amorphous Sb oxynitride with 11% N by ML-HSE (remark: a learned potential made the glass) -> predicted band gap Eg including band-tail states 2.9 eV
non-crystalline Te-Ge-Sb-As (17 at.% Ge, 12 at.% Sb and 10 at.% As, balance Te) by ML-r2SCAN+D3 (remark: a learned potential made the glass) -> predicted E_gap (excl. tail states) 1.0 eV
non-crystalline SiTiAlON (30.3 at.% Si, 2.9 at.% Ti, 2.9 at.% Al, 50.5 at.% O and 13.4 at.% N) by ML-HSE (remark: a learned potential made the glass) -> predicted band gap Eg including band-tail states 3.5 eV
non-crystalline LaSiAlON (24.5 at.% La, 11 at.% Si, 6.8 at.% Al, 35.2 at.% O and 22.5 at.% N) by ML-HSE (remark: a learned potential made the glass) -> predicted band gap Eg including band-tail states 3.7 eV